Estimates for ideal, clean interfaces

YCu5(10-10)/SrCO3(100) interface / ML-r²SCAN+rVV10 (remark: this method failed a lab check: work of separation) / interfacial work of separation 1.05 J/m²
interface between Au(111) and YTaO4(010) / ML-r²SCAN+rVV10 (remark: this method failed a lab check: a work of adhesion's change between two substrates) / interfacial work of separation 0.53 J/m²
YZn(110)/Sr2Nb2O7(010) interface / ML-r²SCAN+rVV10 (remark: this method failed a lab check: work of separation) / interfacial work of separation 1.68 J/m²
MgB2(10-11)/Ho(10-10) interface / ML-r²SCAN+rVV10 / interfacial work of separation 2.84 J/m²
Ni2Ge(100)/ZrGe(001) interface / ML-r²SCAN+rVV10 / interfacial work of separation 3.09 J/m²
RbDyO2(0001)/4H SiC(0001)A interface / ML-r²SCAN+rVV10 / interfacial work of separation 0.5 J/m²
Cd(10-10)/Hf2Ge(112) interface / ML-r²SCAN+rVV10 / interfacial work of separation 2.42 J/m²
Pm-3m LaZn(111) on Pm-3m MgAg(111) / ML-r²SCAN+rVV10 / interfacial work of separation 2.17 J/m²
Pm-3m TiRu(110) on F-43m GaP(110) / ML-r²SCAN+rVV10 (remark: this method failed a lab check: work of separation) / interfacial work of separation 2.96 J/m²
VB2(10-12)/Ba3P4(010) interface / ML-r²SCAN+rVV10 (remark: this method failed a lab check: work of separation) / interfacial work of separation 2.05 J/m²
interface between Pd(111) and Mo2B(101) / ML-r²SCAN+rVV10 (remark: this method has passed no lab check, and failed one on pairs that react) / interfacial work of separation 4.53 J/m²
TiO2(100) (P4_2/mnm)/CdTe(100) interface / ML-r²SCAN+rVV10 / interfacial work of separation 0.36 J/m²
HfGe2(021)/VP(10-10) interface / ML-r²SCAN+rVV10 / interfacial work of separation 1.85 J/m²
V3Sb(110)/TiAlN2(110) [rock salt (100)] interface / ML-r²SCAN+rVV10 / interfacial work of separation 3.53 J/m²
Pt2Ge3(001)/Pt2Si(101) interface / ML-r²SCAN+rVV10 / interfacial work of separation 2.19 J/m²
body-centered cubic W(110)/FeAl6(100) interface / ML-r²SCAN+rVV10 / interfacial work of separation 4.24 J/m²
LiPd(10-10)/Fe2O3(0001) interface / ML-r²SCAN+rVV10 (remark: this method failed a lab check: work of separation) / interfacial work of separation 2.24 J/m²
TiRe(110)/CuAlS2(101) interface / ML-r²SCAN+rVV10 (remark: this method failed a lab check: work of separation) / interfacial work of separation 2.36 J/m²
Nb(110)/LaRh2(110) interface / ML-r²SCAN+rVV10 / interfacial work of separation 4.04 J/m²
interface between AgMg(110) and 4H-structured SiC(11−20) / ML-r²SCAN+rVV10 (remark: this method failed its lab check) / interfacial work of separation 2.02 J/m²
TaNi2(001)/BaMg2Bi2(0001) interface / ML-r²SCAN+rVV10 (remark: this method failed a lab check: work of separation) / interfacial work of separation 2.03 J/m²
Ba2ZnAs2(010)/MgSb2O6(001) interface / ML-r²SCAN+rVV10 / interfacial work of separation 2.17 J/m²
BaPd(010)/LuS(100) interface / ML-r²SCAN+rVV10 / interfacial work of separation 0.61 J/m²
Zr5Te4(100)/RbLaO2(10-14) interface / ML-r²SCAN+rVV10 (remark: this method failed a lab check: work of separation) / interfacial work of separation 0.3 J/m²